Pt6Pd5W (space group Immm, no. 71) by ML-r2SCAN → states at the Fermi level 0.9 per eV per atom